Estimates, from a fitted model

# ML-estimated band gap [eV]; ML-estimated coefficient of thermal conductivity [W/(m K)]; ML-estimated Debye temperature θ_D [K]; ML-estimated volume per atom [Å³]
RbCeSe<sub>4</sub>: 1.56 0.97 182 30
Ag<sub>2</sub>V<sub>3</sub>GaO<sub>10</sub>: 2.11 1.29 349 13.0
LuS<sub>3</sub>Sm: 2.18 1.39 269 22
Li7.84Na0.16PbO6 [R-3]: 3.74 3.71 546 9.3
Sr<sub>3</sub>P<sub>0.24</sub>As<sub>3.76</sub>: 0.94 1.04 254 28
In(CuS)3: 1.20 0.92 252 18.0
AlSeBr: 3.79 2.29 159 29
Rb<sub>3</sub>Pr<sub>1.29</sub>P<sub>0.71</sub>Br<sub>9</sub>: 3.29 0.341 134 35
Cs<sub>0.5</sub>Rb<sub>0.5</sub>YHgSe<sub>3</sub>: 2.43 0.57 163 30
Ho<sub>4</sub>LuEu<sub>2</sub>In<sub>3</sub>S<sub>14</sub>: 1.75 1.28 255 23
As0.97Ge0.03: 0.87 3.17 253 23
K<sub>4</sub>SN<sub>2</sub>O<sub>2</sub>: 2.88 1.23 244 22
Li<sub>0.9</sub>Na<sub>0.1</sub>I: 5.82 0.76 191 28
Ba<sub>2</sub>PBiSe<sub>5</sub>: 1.49 0.468 175 30
Cd2.9In0.1As2: 0.38 1.34 184 25
CsMn<sub>2</sub>Br<sub>3</sub>: 2.82 0.93 134 32